{"formula": "Ba₄MnAgAs₃", "sg": "P2₁/c, No. 14", "xc": "ML-r2SCAN+rVV10", "m_h* [m_0]": 1.77}
{"formula": "C2Mg2KN5O2", "sg": "P21/c", "xc": "ML-r2SCAN+rVV10", "m_h* [m_0]": 5.2}
{"formula": "NaAl₅Pt₂O₁₂", "sg": "Pbam, No. 55", "xc": "ML-r2SCAN", "m_h* [m_0]": 3.5}
{"formula": "Nd₆TiZnSi₆O₂₄", "sg": "P4₁2₁2, No. 92", "xc": "ML-r2SCAN", "m_h* [m_0]": 10.4}
{"formula": "Zn₂SnGe₂Se₄S₂", "sg": "P-1, No. 2", "xc": "ML-r2SCAN+rVV10", "m_h* [m_0]": 0.75}
{"formula": "C₂₂H₂₄N₄O₄Mn", "sg": "P-1, No. 2", "xc": "ML-r2SCAN+rVV10", "m_h* [m_0]": 25.2}
{"formula": "C₁₉H₁₄NP", "sg": "P-1, No. 2", "xc": "ML-r2SCAN+rVV10", "m_h* [m_0]": 9.4}
{"formula": "RbIr5S8", "sg": "C2/m", "xc": "ML-r2SCAN", "m_h* [m_0]": 1.34}